Task: estimate the ML-r2SCAN meta-GGA result for YCaN₂ (space group #123).
Answer: plasma frequency 4.01 eV

Task: estimate the ML-r2SCAN+rVV10 with HSE06 band edges result for a film of strontium zirconate (100) [Pm3̄m] on silica (100) [I4̄2d].
Answer: valence offset (film less substrate) 2.27 eV